Rough figures, taken from calculations and perturbed at random

According to approximate hybrid DFT (HSE06), vanadium migration by the interstitial mechanism in LiTaO3 (space group R3c) (rhombohedral, charge +2, unpaired electrons: 3) has a 3D migration energy barrier E$_m$ of 2.12 eV.
According to approximate DFT (r2SCAN), Sb migration by the interstitial mechanism in GaP (space group F-43m) (zinc-blende, charge +1) has a 3D migration energy barrier E$_m$ of 0.66 eV.
According to approximate DFT (r2SCAN), interstitial W diffusion in cubic calcium fluoride (space group No. 225) (fluorite-type, q = +2) (remark: 4 of the search's elastic bands or relaxations gave no result, which could hide a lower path; r2SCAN's barrier changed by -0.58 eV from the smaller supercell to the larger, so it may not be converged in the cell's size; The program warned of excitonic_instability at the lowest form or on the highest hop, so an electronic state may not be the lowest; At the highest saddle the closed shell isn't the lowest electronic state) has a 3D migration energy barrier E$_m$ of 2.95 eV.
At the approximate hybrid DFT (HSE06) level, interstitial vanadium diffusion in hexagonal beryllia (space group No. 186) (wurtzite, q = +2, unpaired electrons: 3) shows a migration barrier within the (0 0 1) plane of 2.04 eV.